Properties predicted by machine learning for real and hypothetical materials (not simulated directly):

Task: estimate the ML-DFT-r2SCAN result for NaCu7Ga8O16 in No. 1.
Answer: bulk modulus B 86 GPa